crystal; symmetry; case; functional; remark; result
Y2MgCu2; P4/mbm; -; ML-r²SCAN; -; resistivity at 300 K 56 μΩ cm
In0.4375Ga0.5625P/In0.1875Ga0.8125As0.4375P0.5625 on GaAs(001); -; -; ML-HSE06 + SOC; this method failed a lab check; hole barrier from the first layer into the second -0.25 eV
MgZn3Te4; I-42m; Zn_Mg + Mg_Zn antisite pair, charge: 0; ML-r²SCAN+rVV10; -; energy to exchange two nearby atoms -0.06 eV
HfIr7N16; P1; Hf_N + N_Hf antisite pair, charge: 0; ML-r²SCAN; -; energy to exchange two nearby atoms 5.43 eV
PrN (100) (Fm-3m) contacted by Th (110) (Fm-3m); -; -; ML-r²SCAN+rVV10 with HSE06 band edges; "this method failed a lab check; 4f levels left out"; electron barrier -0.54 eV
Ca2CuRuGe6; P21/c; -; ML-r²SCAN+U; -; shear modulus 40.3 GPa
PtIn2 contact to Si (001); -; -; ML-r²SCAN with HSE06 band edges; this method failed a lab check; electron barrier 0.71 eV
KH4Cl5; I4_1/a; -; ML-r²SCAN; -; hole mass 6.7 m_e
ScGa3 on ZnSe(001); -; -; ML-r²SCAN with HSE06 band edges; this method failed a lab check; electron barrier 0.65 eV
Ni3InSn; R-3m; -; ML-r²SCAN; -; estimated band gap 0.00 eV
Al5As4P; C2; -; ML-r²SCAN+rVV10; -; mean lattice thermal conductivity with one isotope of each element at 300 K by the Boltzmann equation in r2SCAN 52 W/(m K)
K3Sb (0001) (P6_3/mmc) deposited on BaSe (100) (Fm-3m); -; -; ML-r²SCAN+rVV10; this method failed a lab check; work of separation 0.34 J/m²
Ag2GaPt6; Immm; -; ML-r²SCAN; -; estimated band gap 0.00 eV
TlZnF3; Pm-3m; -; ML-r²SCAN; -; hole mass 1.29 m_e
Zr5Te4 (110) (I4/m) deposited on Zn (0001) (P6_3/mmc); -; -; ML-r²SCAN+rVV10; this method failed a lab check; work of separation 0.88 J/m²
AuI (001) (P4_2/ncm) deposited on 4H SiC (11-20); -; -; ML-r²SCAN+rVV10; this method failed a lab check; work of separation 0.32 J/m²